About these data: all values are estimated by a machine-learned model of the named method and are neither calculated nor measured. Some random noise has been added.

The ML-estimated HSE06 data give the binding energy (energy cost of separating the pair) for neutral defects for a bromine atom occupying an oxygen lattice site paired with a silver interstitial (Br(O)–Ag(i)) in magnesia as -0.4 eV.
For the Mo_i defect located at the Si(111)/ReSi boundary (remark: an idealized interface), the ML-estimated r²SCAN dopant segregation energy is -2.5 eV.
Turning to an interface holding 13.7 Ti atoms per square nanometre between Zn(0001) and W-terminated WC(0001) (remark: not checked against measurements), the ML-estimated r²SCAN relaxed separation energy per unit area amounts to about 2.5 J m⁻².
Going by ML-estimated HSE06, the pairing energy (neutral defects, positive means attraction) for N_i-Mn_i in Ge should be 2.3 eV.
Result for the Pt/Si(110) interface with the Mg-on-Si substitution (remark: an idealized interface), ML-estimated r²SCAN level, dopant segregation energy (positive if the dopant prefers the semiconductor interior to every interface site): -4.0 eV.
In the case of Mn on Ge's site next to interstitial Mn in diamond-cubic Ge (Fd-3m), the binding energy (positive if they attract) (between neutral defects) from ML-estimated HSE06 is about 2.5 eV.
The ML-estimated r²SCAN result for the segregation energy (minimum dopant energy over interface sites minus its energy within the semiconductor) of the Pd2Si/Ge(111) heterointerface hosting one Na atom in an interstitial position (remark: an idealized interface) is -0.94 eV.
In the ML-estimated r2SCAN+rVV10 description of the Ir(001)/ReO3(110) interface with F at 11.8 atoms per nm² (remark: this method has passed no lab check, and failed one on pairs that react), the relaxed work of separation (impurity left on the energetically preferred surface) is about 1.26 J m⁻².
As for interstitial Ru at the Ir/Si(110) interface (remark: an idealized interface), the segregation energy with ML-estimated r²SCAN comes out at about -2.3 eV.
For the bromine-gold pair (Br(Ge)–Au(Ge)) in diamond-cubic germanium, ML-estimated HSE06 gives the pairing energy for neutral defects (energy released on pairing) as about 2.1 eV.
In ML-estimated HSE06, the pair binding energy for neutral defects (energy cost of separating the pair) associated with a pair made of iron incorporated on the yttrium sublattice and interstitial copper in cubic Y2O3 (Ia-3, cubic) is 1.9 eV.
ML-estimated r²SCAN | B at an interstitial site at the TiO2/Ge(001) interface (remark: an idealized interface; a learned potential made the glass) | interfacial dopant segregation energy | -5.4 eV
If you need the neutral binding energy (referenced to the two isolated neutral defects, positive if pairing is favoured) for the Br_S substitutional defect adjacent to an added Mn atom on top of the layer in WS2 monolayer, ML-estimated HSE06 gives 2.48 eV.
Using ML-estimated HSE06, we find that the Eb for neutral defects (positive = bound) for the (C_Si + Au_Si) complex in diamond cubic silicon is -0.2 eV.
If ML-estimated HSE06 is used for V(As)–Mg(Ga) in CuAu-type As2GaIn (modeled as an ordered alloy), the resulting complex binding energy (neutral defects, > 0 is attractive) is 1.35 eV.
